These calculated values have been blurred a little, so none is exact

approximate DFT-HSE06 predicts that Sn incorporated on the Hf sublattice adjacent to Li at an interstitial site in m-HfO2 has an E_b (positive if bound) for E_F = E_v + E_g/2 of -0.11 eV.